Within ML-r²SCAN, a (10-14) slab of Ca-Cu-Au compound Ca3Cu2Au7 (R-3m) is found to have a specific surface energy of 0.93 J/m^2.
The (11-20) surface of In2PbP2 (P63/mmc) was studied in ML-r2SCAN+rVV10, where its specific surface energy equals 0.69 J/m^2.
A (102) slab of La2NiRh4Sb3 (lanthanum nickel rhodium antimonide) (P-4m2) was studied in ML-r²SCAN, where its specific surface energy equals 1.14 J/m^2.
Within ML-r2SCAN+rVV10, a (211) slab of Ho9Tl2GaC3 (holmium thallium gallium carbide) (Pm-3m) is found to have a specific surface energy of 1.63 J/m^2.
Within ML-r2SCAN+rVV10, a (01-15) slab of lanthanum lutetium oxide (LaLuO3) (R-3) is found to have a specific surface energy of 1.21 J/m^2.
C8H10Na2N2Mg (010) (C2/c) was studied in ML-r2SCAN+rVV10, where its specific surface energy equals 0.21 J/m^2.
A (10-12) slab of V-Ni compound V3Ni (P63/mmc) was studied in ML-r²SCAN, where its specific surface energy equals 2.81 J/m^2.
Within ML-r²SCAN, ordered SrMg0.5Zn3Cd1.5O6 (103) (I-42m) is found to have a specific surface energy of 1.09 J/m^2.
A (001) slab of Mg6HfV2O10 (magnesium hafnium vanadium oxide) (P21/m) was studied in ML-r²SCAN, where its specific surface energy equals 1.10 J/m^2.
Within ML-r²SCAN, ZnSbF7 (031) (Imma) is found to have a specific surface energy of 0.15 J/m^2.
Within ML-r2SCAN+rVV10, the (11-22) surface of ZnGa(CN2)N (P63mc) is found to have a specific surface energy of 1.30 J/m^2.
Within ML-r²SCAN, the (001) surface of SrFeRhGe2 (I-4m2) is found to have a specific surface energy of 1.01 J/m^2.
A (001) slab of Fe-Co-Ni-Pt compound Fe3Co2Ni4Pt9 (P4mm) was studied in ML-r²SCAN, where its specific surface energy equals 1.95 J/m^2.
The (130) surface of MgC4O6 (Cmcm) was studied in ML-r²SCAN, where its specific surface energy equals 0.21 J/m^2.
A (10-10) slab of Y-Co-Ga compound Y8CoGa3 (P63mc) was studied in ML-r2SCAN+D4, where its specific surface energy equals 1.25 J/m^2.
The (0001) surface of NaBiSe2 (R-3m) was studied in ML-r2SCAN+rVV10, where its specific surface energy equals 0.50 J/m^2.